Machine-learning estimates, not calculations

Calculations on a tetragonal YSi₂(001)/LaCuOSe(102) junction with estimated r2SCAN+rVV10 (remark: this method failed a lab check: work of separation) yield a work of separation of 1.3 J m-2. Calculations on P42/mnm ZnF2(100) on P42/mnm SnO2(100) with estimated r2SCAN+rVV10 yield a work of separation of 2.4 J m-2. Calculations on Ir(001)/MnP-structured PdSi(011) with estimated r2SCAN+rVV10 (remark: this method has passed no lab check, and failed one on pairs that react) yield a work of separation of 4.4 J m-2. With estimated r2SCAN+rVV10, we obtain for a NbP(001)/Lu₂Si₂O₇(110) junction (remark: this method failed a lab check: work of separation) a work of separation of 2.1 J m-2. With estimated r2SCAN+rVV10, we obtain for a MnGa(001)/Pt₂Si(101) junction a work of separation of 3.4 J m-2. With estimated r2SCAN+rVV10, we obtain for an YbHg(111)/Ru(10-10) junction a work of separation of 3.1 J m-2. With estimated r2SCAN+rVV10, we obtain for a LaCuO₃(01-12)/ZrGeTe₄(010) junction (remark: this method failed a lab check: work of separation) a work of separation of 1 J m-2. With estimated r2SCAN+rVV10, we obtain for a Ru₂Si(001)/ZrPtGe(001) junction a work of separation of 3.8 J m-2.